Estimates for ideal, clean interfaces

NiAl (110) bonded to NiSi2 (111) | ML-r²SCAN+rVV10 (remark: this method has passed no lab check, and failed one on pairs that react) | work of separation W_sep: 2.47 J m-2
Nb3Pt (110) deposited on TcP3 (100) | ML-r²SCAN+rVV10 (remark: this method failed a lab check: work of separation) | work of separation W_sep: 3.68 J m-2
fcc Co (100) deposited on BaHBr (001) | ML-r²SCAN+rVV10 (remark: this method failed a lab check: work of separation) | work of separation W_sep: 0.46 J m-2
MgAu (110) deposited on TiGe2 (111) | ML-r²SCAN+rVV10 | work of separation W_sep: 1.46 J m-2
Re (0001) deposited on Cu (100) | ML-r²SCAN+rVV10 | work of separation W_sep: 3.93 J m-2
I41/amd YSi2(001) on I4/mmm Hf3Te2(001) | ML-r²SCAN+rVV10 | work of separation W_sep: 0.46 J m-2
Fm-3m NiSi2(111) on P4/mcc TaTe4(100) | ML-r²SCAN+rVV10 | work of separation W_sep: 0.64 J m-2
Fm-3m Cu(100) on P-3m1 BaMg2Sb2(0001) | ML-r²SCAN+rVV10 (remark: this method failed a lab check: work of separation) | work of separation W_sep: 1.53 J m-2
Fd-3m Ge(100) on Immm LiC(101) | ML-r²SCAN+rVV10 | work of separation W_sep: 0.45 J m-2
K2S (111) deposited on hexagonal CdSe (0001)A | ML-r²SCAN+rVV10 | work of separation W_sep: 0.43 J m-2
TbMg (100) deposited on K2S (111) | ML-r²SCAN+rVV10 (remark: this method failed a lab check: work of separation) | work of separation W_sep: 0.55 J m-2
V3B2 (100) deposited on ZnGa2O4 (100) | ML-r²SCAN+rVV10 (remark: this method failed a lab check: work of separation) | work of separation W_sep: 4.11 J m-2